# Output of a DFT surrogate for known or invented materials (not calculations)

ML-r²SCAN+rVV10 gives LiCu<sub>2</sub>TaSe<sub>4</sub> [P-42m] a hole mass of 0.96 m_e.